Surrogate-model predictions

{"formula": "Y3Al5O12", "sg": "Ia-3d", "case": "+2 state of Ca in interstitial configuration, garnet", "xc": "ML-estimated r2SCAN", "diffusion barrier [eV]": 0.89}
{"formula": "zircon-type hafnium orthosilicate", "case": "vanadium hopping between interstitial positions, charge state +3", "xc": "ML-estimated DFT-r2SCAN", "migration barrier [eV]": 0.69}
{"formula": "GaAs", "case": "Hf in interstitial configuration [0], zinc-blende", "xc": "ML-r2SCAN", "migration barrier [eV]": 1.55}
{"formula": "SnO2", "sg": "P42/mnm", "case": "K interstitial in the +1 charge state, rutile", "xc": "surrogate r2SCAN", "kinetic barrier to long-range diffusion [eV]": 0.37}